Machine-learning estimates, not calculations

crystal  method  work of interfacial separation [J/m^2]
tetragonal HfH2 (112)/cubic CoSi2 (111) interface  ML-estimated r2SCAN+rVV10  2.85
orthorhombic CsCuO (100)/rhombohedral B (01-12) interface  ML-estimated r2SCAN+rVV10  1.66